Surrogate-model predictions

## Nb2C(0001) covered by Pd(001)
estimated r2SCAN+rVV10 results
remark: this method has passed no lab check, and failed one on pairs that react
work of separation: 5.6 J/m²

## Th(100)/hexagonal MoTe2(0001)
estimated r2SCAN+rVV10 results
remark: this method failed a lab check: work of separation
work of separation: 1.2 J/m²

## Ti2O(0001)/SrAl4O7(100)
estimated r2SCAN+rVV10 results
remark: this method failed a lab check: work of separation
work of separation: 1.9 J/m²

## V2AlC(0001)/PtS(101)
estimated r2SCAN+rVV10 results
remark: this method failed a lab check: work of separation
work of separation: 3.7 J/m²

## P6/mmm AlB2(10-11) on P6/mmm LaGa2(10-12)
estimated r2SCAN+rVV10 results
work of separation: 1.8 J/m²

## Ta3B2(100)/Ni3P(110)
estimated r2SCAN+rVV10 results
work of separation: 4.1 J/m²

## Be(0001)/Ba2ZnSb2(010)
estimated r2SCAN+rVV10 results
remark: this method failed a lab check: work of separation
work of separation: 0.9 J/m²

## VNi3(101)/RuB2(100)
estimated r2SCAN+rVV10 results
work of separation: 5 J/m²

## FeAl3Si2(110)/KNO3(11-20)
estimated r2SCAN+rVV10 results
remark: this method failed a lab check: work of separation
work of separation: 0.7 J/m²

## Cmcm ZrTe5(010) on P63/mmc PtSb(10-11)
estimated r2SCAN+rVV10 results
work of separation: 0.8 J/m²

## TiW(100) [bcc (100)]/FeF2(101)
estimated r2SCAN+rVV10 results
remark: this method failed a lab check: work of separation
work of separation: 2.2 J/m²

## Nb2O5(001)/Te3SeO8(001)
estimated r2SCAN+rVV10 results
work of separation: 0.7 J/m²

## P6/mmm YSi2(11-20) on I41/amd ThSiO4(100)
estimated r2SCAN+rVV10 results
remark: this method failed a lab check: work of separation
work of separation: 0.7 J/m²

## NbAs(103)/NaBr(100)
estimated r2SCAN+rVV10 results
remark: this method failed a lab check: work of separation
work of separation: 0.3 J/m²

## Cmcm Zr3AlN(021) on Pcca BiGaO3(001)
estimated r2SCAN+rVV10 results
remark: this method failed a lab check: work of separation
work of separation: 2.9 J/m²

## P6222 NbSi2(10-11) on Fm-3m Rh(111)
estimated r2SCAN+rVV10 results
work of separation: 4.7 J/m²

## YZn(110)/Sr2PdO3(001)
estimated r2SCAN+rVV10 results
remark: this method failed a lab check: work of separation
work of separation: 1.7 J/m²

## Ru(10-10)/SrUO4(01-12)
estimated r2SCAN+rVV10 results
remark: this method failed a lab check: work of separation
work of separation: 1.8 J/m²

## Im-3m Mo(110) on P63/mmc La(0001)
estimated r2SCAN+rVV10 results
work of separation: 3.1 J/m²

## LaGa2(0001)/Pt(111)
estimated r2SCAN+rVV10 results
work of separation: 4.2 J/m²

## YPt2(110)/MgPd(110)
estimated r2SCAN+rVV10 results
work of separation: 2.5 J/m²

## CuInSe2(110)/CaCrO4(101)
estimated r2SCAN+rVV10 results
work of separation: 0.5 J/m²

## cubic ZnS(110)/BaNiF6(10-10)
estimated r2SCAN+rVV10 results
work of separation: 0.3 J/m²

## MoP(0001)/δ-NbN(100)
estimated r2SCAN+rVV10 results
work of separation: 3.5 J/m²

## c-BN(111)B/CaSb2O6(11-20)
estimated r2SCAN+rVV10 results
work of separation: 2.8 J/m²

## VNi3(112)/MnTe(10-12)
estimated r2SCAN+rVV10 results
remark: this method failed a lab check: work of separation
work of separation: 2.2 J/m²

## Mo2B(101) covered by Be(0001)
estimated r2SCAN+rVV10 results
remark: this method has passed no lab check, and failed one on pairs that react
work of separation: 4.2 J/m²

## TiB2(0001)/TaIr3(111)
estimated r2SCAN+rVV10 results
work of separation: 6.1 J/m²

## Cmmm Nb5B6(010) on C2/m TaAs2(20-1)
estimated r2SCAN+rVV10 results
work of separation: 3.7 J/m²

## AlSb(110)/Bi2Sn2O7(110)
estimated r2SCAN+rVV10 results
work of separation: 0.8 J/m²

## corundum-type Ga2O3(11−20) covered by Au(001)
estimated r2SCAN+rVV10 results
remark: this method failed a lab check: a work of adhesion's change between two substrates
work of separation: 0.9 J/m²

## ZrC(100)/Pt2Ge3(201)
estimated r2SCAN+rVV10 results
work of separation: 2.3 J/m²